Q: What does ML-r2SCAN+U+rVV10 give for Ni$_{6}$MnO$_{8}$ (Immm)?
A: The magnetization is 0.112 T.

Q: What does ML-r²SCAN give for TiFe$_{3}$Cu$_{3}$MoN$_{3}$ (P4/mmm)?
A: The magnetization is 0.032 T.